{"formula": "Ra3W2O9", "sg": "#204", "xc": "ML-r2SCAN", "energy separation between the two lowest conduction bands [eV]": 0.03}
{"formula": "BaSrInBi5", "sg": "Cmcm", "xc": "ML-r2SCAN+rVV10", "largest principal value of ωp [eV]": 4.98}